Sr3BiN(110) (Pm-3m)/GeS(100) (Pnma) heterostructure / ML-r2SCAN+rVV10 with HSE06 band edges / valence band offset (Sr3BiN relative to GeS) 1.48 eV
CdTe(110) (F-43m)/LaRhO3(100) (Pnma) heterostructure / ML-r2SCAN+rVV10 with HSE06 band edges / valence band offset (CdTe relative to LaRhO3) 0.19 eV
P4/nbm BaAl2Te4(100) on P4/nmm AcOCl(001) / ML-r2SCAN+rVV10 with HSE06 band edges / valence band offset (BaAl2Te4 relative to AcOCl) 2.01 eV
ZnSe(100) (F-43m)/Ta2O5(100) (C2/c) heterostructure / ML-r2SCAN+rVV10 with HSE06 band edges / valence band offset (ZnSe relative to Ta2O5) 3.38 eV
R-3m Cs2O(0001) on R-3m Bi2GeTe4(0001) / ML-r2SCAN+rVV10 with HSE06 band edges / valence band offset (Cs2O relative to Bi2GeTe4) 0.47 eV
Pnnm RuSb2(110) on R-3m SrCN2(01-12) / ML-r2SCAN+rVV10 with HSE06 band edges / valence band offset (RuSb2 relative to SrCN2) 1.33 eV
MgAl2C2(0001) (P-3m1)/InI(010) (Cmcm) heterostructure / ML-r2SCAN+rVV10 with HSE06 band edges / valence band offset (MgAl2C2 relative to InI) 0.35 eV
SnSe(100) (Pnma)/Bi2Se3(0001) (R-3m) heterostructure / ML-r2SCAN+rVV10 with HSE06 band edges / valence band offset (SnSe relative to Bi2Se3) 0.96 eV
SiS2(010) (Ibam)/BaSiO3(001) (P212121) heterostructure / ML-r2SCAN+rVV10 with HSE06 band edges / valence band offset (SiS2 relative to BaSiO3) -0.29 eV
R-3m Ba2PCl(0001) on Pnma BiCuS2(001) / ML-r2SCAN+rVV10 with HSE06 band edges / valence band offset (Ba2PCl relative to BiCuS2) 1.07 eV
P42/mnm GeO2(101) on P42/mnm SnO2(100), fit 2 / ML-r2SCAN+rVV10 with HSE06 band edges / valence band offset (GeO2 relative to SnO2) 0.47 eV
BiVO4(010) (Pbcn)/LaScO3(100) (Pnma) heterostructure / ML-r2SCAN+rVV10 with HSE06 band edges / valence band offset (BiVO4 relative to LaScO3) -0.23 eV
ZnSe(100) (F-43m)/CdZnTe2(100) (P-4m2) [zincblende (110)] heterostructure / ML-r2SCAN+rVV10 with HSE06 band edges / valence band offset (ZnSe relative to CdZnTe2) -0.63 eV
GaP(100) (F-43m)/P(010) (Cmce) heterostructure / ML-r2SCAN+rVV10 with HSE06 band edges / valence band offset (GaP relative to P) -0.39 eV
LiCl(100) (Fm-3m)/BiAlO3(11-20) (R3c) heterostructure / ML-r2SCAN+rVV10 with HSE06 band edges / valence band offset (LiCl relative to BiAlO3) -0.32 eV
La2O2Se(0001) (P-3m1)/InSb(111)A (F-43m) heterostructure / ML-r2SCAN+rVV10 with HSE06 band edges / valence band offset (La2O2Se relative to InSb) -1.75 eV